Estimated by a model fitted to DFT

surrogate r2SCAN+rVV10 gives L12 NbRh$_{3}$ (110) on a MgCu2-type NdPt$_{2}$ (110) substrate a work of interfacial separation of 4.37 J/m^2. surrogate r2SCAN+rVV10 gives tetragonal niobium phosphide (101) on a monoclinic titanium monoxide (201) substrate a work of interfacial separation of 2.75 J/m^2. surrogate r2SCAN+rVV10 predicts that orthorhombic iron monoboride (210) on a face-centered cubic platinum (110) substrate has a work of interfacial separation of 4.35 J/m^2. surrogate r2SCAN+rVV10 predicts that Co2Si-type dinickel germanide (100) on a monoclinic tantalum diantimonide (001) substrate has a work of interfacial separation of 3.02 J/m^2. surrogate r2SCAN+rVV10 gives monoclinic arsenic telluride (001) on a zircon-type calcium chromate (100) substrate a work of interfacial separation of 0.28 J/m^2. surrogate r2SCAN+rVV10 predicts that orthorhombic Pd$_{3}$Te$_{2}$ (010) on a tetragonal barium orthoplumbate (001) substrate (remark: this method failed a lab check: work of separation) has a work of interfacial separation of 0.96 J/m^2. surrogate r2SCAN+rVV10 predicts that C2 Ni5Ge3(100) on Fm-3m Na2S(110) (remark: this method failed a lab check: work of separation) has a work of interfacial separation of 1.16 J/m^2. surrogate r2SCAN+rVV10 gives tetragonal dimolybdenum boride (101) on a trigonal Ni$_{2}$In$_{3}$ (0001) substrate a work of interfacial separation of 2.88 J/m^2. surrogate r2SCAN+rVV10 predicts that tetragonal Nb$_{4}$O$_{5}$ (100) on an orthorhombic antimony trisulfide (100) substrate (remark: this method failed a lab check: work of separation) has a work of interfacial separation of 2.31 J/m^2. surrogate r2SCAN+rVV10 predicts that Fm-3m Cu(111) on F-43m BeTe(110) (remark: this method failed a lab check: work of separation) has a work of interfacial separation of 1.14 J/m^2. surrogate r2SCAN+rVV10 gives Pm-3m VTc(111) on I41/amd Sn(110) a work of interfacial separation of 3.47 J/m^2. surrogate r2SCAN+rVV10 gives P4/mbm V3B2(110) on Pm-3n V3Ge(110) a work of interfacial separation of 6.44 J/m^2. surrogate r2SCAN+rVV10 predicts that Immm Nb3B4(001) on Cmcm TaB(001) has a work of interfacial separation of 5 J/m^2. surrogate r2SCAN+rVV10 gives Pnma TiB(101) on Pm-3m LaB6(111) a work of interfacial separation of 2.94 J/m^2. surrogate r2SCAN+rVV10 gives Pm-3m TmTl(100) on P21/c MoO2(100) a work of interfacial separation of 3.65 J/m^2. surrogate r2SCAN+rVV10 predicts that hexagonal ruthenium (10$\bar{1}$0) on a cubic MgPd (100) substrate has a work of interfacial separation of 3.59 J/m^2.